{"formula": "Mg2IO6", "sg": "P4/mnc", "xc": "ML-HSE06", "predicted band gap [eV]": 0.0}
{"formula": "Rh3V(SO4)6", "sg": "P1", "xc": "ML-HSE06", "predicted band gap [eV]": 2.4}
{"formula": "Ba4Ta2O9", "sg": "P-3c1", "xc": "ML-G0W0 with spin-orbit coupling", "predicted band gap [eV]": 5.8}
{"formula": "MgMn3O(SbO4)3", "sg": "P21/m", "xc": "ML-HSE06", "predicted band gap [eV]": 2.6}
{"formula": "BaSnIrO6", "sg": "P312", "xc": "ML-HSE06", "predicted band gap [eV]": 1.9}
{"formula": "MgAl4As4S", "sg": "R3m", "xc": "an ML model of an optimally tuned hybrid with spin-orbit coupling", "predicted band gap [eV]": 2.6}
{"formula": "Ti2Ge3SnF18", "sg": "P-1", "xc": "ML-HSE06", "predicted band gap [eV]": 4.6}